# Properties predicted by machine learning for possibly hypothetical materials (not calculations)

ML-HSE06 with spin-orbit coupling predicts that plutonium(IV) oxide (space group Pa-3) has a predicted Eg of 2.4 eV.

ML-DFT-r2SCAN predicts that the (11-20) surface of N7RbSc3Ti3 (space group R3m) has a vacuum work function of 2.6 eV.